| Crystal | Symmetry | Method | Shear modulus G [GPa] |
|---|---|---|---|
| V4SnSr23O32 | Cm, #8 | ML-r2SCAN | 49 |
| TiDyO3F | C2/m, #12 | ML-r2SCAN | 54 |
| NpZr2Th3Hf6N8 | R-3m, #166 | ML-r2SCAN | 104 |
| InPdLi2 | F-43m, #216 | ML-r2SCAN | 22.5 |